Estimated by a model fitted to DFT

According to ML-r²SCAN+rVV10, TiSi2(001) [Cmcm] on LaS(100) has a work of separation per unit area of 1.36 J/m². At the ML-r²SCAN+rVV10 level, Co2FeAl(111) on Nb3B2(100) shows a work of separation per unit area of 4.72 J/m². According to ML-r²SCAN+rVV10, AgAlSe2(103) on AlN(10-10) has a work of separation per unit area of 0.88 J/m². At the ML-r²SCAN+rVV10 level, Lu(10-10) on ZnGeN2(010) (remark: this method failed a lab check: work of separation) shows a work of separation per unit area of 3.54 J/m². According to ML-r²SCAN+rVV10, the AgMg(110)/Fe2P-type Pd2Si(10−11) interface (remark: this method has passed no lab check, and failed one on pairs that react) has an interface separation energy of 2.3 J/m². According to ML-r²SCAN+rVV10, AgMg(110) on LaScO3(010) (orthorhombic perovskite structure) (remark: this method failed a lab check: a work of adhesion's change between two substrates) has an interface separation energy of 1.55 J/m². At the ML-r²SCAN+rVV10 level, Zr(10-11) on ScF3(110) (remark: this method failed a lab check: work of separation) shows a work of separation per unit area of 1.43 J/m². At the ML-r²SCAN+rVV10 level, Co2FeAl(111) on Mo2C(101) shows a work of separation per unit area of 4.87 J/m². According to ML-r²SCAN+rVV10, I4/mmm NbPd3(112) on P4/mmm CoPt(100) has a work of separation per unit area of 4 J/m². At the ML-r²SCAN+rVV10 level, Au(110) on Be(10-11) shows a work of separation per unit area of 2.96 J/m². According to ML-r²SCAN+rVV10, P42/nmc ZrO2(100) on P-3m1 BaMg2P2(0001) has a work of separation per unit area of 1.75 J/m². According to ML-r²SCAN+rVV10, P6/mmm YSi2(10-10) on I-42d CuInS2(110) (remark: this method failed a lab check: work of separation) has a work of separation per unit area of 0.75 J/m². According to ML-r²SCAN+rVV10, CuAl2(110) on BaNb7O9(001) has a work of separation per unit area of 1.22 J/m². According to ML-r²SCAN+rVV10, P63/mmc PdTe(10-10) on I4/mmm WSi2(001) has a work of separation per unit area of 1.33 J/m². At the ML-r²SCAN+rVV10 level, MgB2(10-11) on AlSb(111)B (remark: this method failed a lab check: work of separation) shows a work of separation per unit area of 1.32 J/m². At the ML-r²SCAN+rVV10 level, CoSi(100) on HfN(100) shows a work of separation per unit area of 3.06 J/m².